Estimates for ideal, clean interfaces

Task: estimate the ML-r2SCAN+rVV10 result for P-3m1 Ta2C(0001) on P63/mmc LaSeF(0001) (remark: this method failed a lab check: work of separation).
Answer: W_sep 1.16 J/m^2